# Output of a DFT surrogate

We ran ML-r2SCAN+rVV10 on NaSCCl·2H<sub>2</sub>O (C2/c) and found that its effective mass of a hole (m*<sub>h</sub>) is 6.1 m0.
We ran ML-r2SCAN+rVV10 on V<sub>4</sub>OSe<sub>9</sub>I<sub>4</sub> (C2/c) and found that its effective mass of a hole (m*<sub>h</sub>) is 4.0 m0.
When ZnMnV2O7 (C2) is calculated with ML-r2SCAN+U, the effective mass of a hole (m*<sub>h</sub>) is 7.4 m0.
When SmNbO4 (P2/c) is calculated with ML-r2SCAN, the effective mass of a hole (m*<sub>h</sub>) is 2.15 m0.
When C9H18CoN3SeS2 (P-1) is calculated with ML-r2SCAN+rVV10, the effective mass of a hole (m*<sub>h</sub>) is 14.6 m0.
When calcium hydrogen difluoride (Fddd) is calculated with ML-r2SCAN, the effective mass of a hole (m*<sub>h</sub>) is 7.2 m0.
We ran ML-r2SCAN+U on LuTeO4 (I41/a) and found that its effective mass of a hole (m*<sub>h</sub>) is 4.6 m0.
We ran ML-r2SCAN on LiC<sub>2</sub>O<sub>2</sub> (C2/m) and found that its effective mass of a hole (m*<sub>h</sub>) is 3.09 m0.